# Output of a DFT surrogate for real and hypothetical materials (not simulated directly)

We ran ML-r²SCAN on PdSiS in Pmn21 and found that its cohesive energy E<sub>c</sub> is 4.49 eV/atom.